These calculated values have been blurred a little, so none is exact

{"compound": "4H-SiC", "space_group": "P63mc", "system": "1NN complex of a vacancy left by a missing C atom with S occupying one C site", "method": "approximate HSE06", "remark": "S_C–v_C(+4) may not be converged", "CBM-referenced depth of ε(+4/+3) [eV]": 2.34}